Machine-learning estimates

We ran ML-r2SCANh on ordered SiAg2Te0.375Se2.625 in C2 and found that its estimated E_gap is 1.68 eV.